I substituting for P in MgP2 in Pa-3 was studied in ML-HSE06 (remark: further charges may be stable), where its transition level above valence band (+1/0) equals 1.10 eV. Within ML-r²SCAN with HSE06 band edges, Be substituting for B in Na2KBO3 in Pmmn (remark: further charges may be stable) is found to have a transition level above valence band (+1/0) of 0.50 eV. In substituting for Zr in Zr3O3N2 in Cm was studied in ML-HSE06 (remark: further charges may be stable), where its transition level above valence band (+1/0) equals 0.50 eV. Cl substituting for O in GaAgO2 in R-3m was studied in ML-HSE06 (remark: further charges may be stable), where its transition level above valence band (+1/0) equals 2.02 eV. Within ML-HSE06, Bi on O's site in NaAlO2 in P42/mnm (remark: further charges may be stable) is found to have a transition level above valence band (+1/0) of 2.90 eV. Mg substituting for Na in InNaS2 in Cm was studied in ML-HSE06 (remark: further charges may be stable), where its transition level above valence band (+1/0) equals 2.48 eV. Fe on Nd's site in Nd2O3 in Pnma was studied in ML-HSE06 (remark: further charges may be stable; 4f levels left out), where its transition level above valence band (+1/0) equals 0.86 eV. Within ML-HSE06, At substituting for Te in ordered Mg0.2Cd0.8Te in I-4m2 (remark: further charges may be stable) is found to have a transition level above valence band (+1/0) of 1.85 eV. N substituting for O in InRbSiO4 in R-3 was studied in ML-HSE06 (remark: further charges may be stable), where its transition level above valence band (+1/0) equals 0.96 eV. Within ML-r²SCAN with HSE06 band edges, Co on Ga's site in YGa3Te6 in P-31c (remark: further charges may be stable) is found to have a transition level above valence band (+1/0) of 0.06 eV. Within ML-HSE06, Al on the S site in AlNaS2 in P-4m2 (remark: further charges may be stable) is found to have a transition level above valence band (+1/0) of 2.33 eV. N substituting for As in B6As in R-3m was studied in ML-DD-RSH-CAM (remark: further charges may be stable), where its transition level above valence band (+1/0) equals 0.47 eV. Within ML-r²SCAN with HSE06 band edges, a Hf monovacancy in Hf7Sr2O16 in R-3 (remark: further charges may be stable) is found to have a transition level above valence band (+1/0) of 1.06 eV. Within ML-r²SCAN with HSE06 band edges, Si substituting for Ga in GaCa6N5 in P63/mcm (remark: further charges may be stable) is found to have a transition level above valence band (+1/0) of 1.61 eV. Interstitial As in K3Au3As2 in R-3m was studied in ML-HSE06 (remark: further charges may be stable), where its transition level above valence band (+1/0) equals 0.36 eV. O substituting for Br in ScNa3Br6 in P-31c was studied in ML-HSE06 (remark: further charges may be stable), where its transition level above valence band (+1/0) equals 1.17 eV. Within ML-r²SCAN+rVV10 with HSE06 band edges, Ga on the As site in GaK3As2 in P-1 (remark: further charges may be stable) is found to have a transition level above valence band (+1/0) of 0.24 eV. Within ML-HSE06, N on the Al site in AlSiCN in Pmm2 (remark: further charges may be stable) is found to have a transition level above valence band (+1/0) of 1.27 eV. Si substituting for P in Al3AsP2 in Cc was studied in ML-r²SCAN+rVV10 with HSE06 band edges (remark: further charges may be stable), where its transition level above valence band (+1/0) equals 0.22 eV. Within ML-DD-RSH-CAM, a Mg monovacancy in MgLi2H4 in Pbam (remark: further charges may be stable) is found to have a transition level above valence band (+1/0) of 2.02 eV. Ti substituting for Al in ordered AgAlSe1.5S0.5 in C2 was studied in ML-HSE06 (remark: further charges may be stable), where its transition level above valence band (+1/0) equals 0.94 eV. N substituting for O in BaCO3 in Pnma was studied in ML-HSE06 (remark: further charges may be stable), where its transition level above valence band (+1/0) equals 0.60 eV. Within ML-HSE06, interstitial P in Na9Sr3Al2P7 in C2/c (remark: further charges may be stable) is found to have a transition level above valence band (+1/0) of 0.48 eV. Within ML-HSE06, Mo substituting for Nb in Nb2O5 in C2/c (remark: further charges may be stable) is found to have a transition level above valence band (+1/0) of 3.02 eV.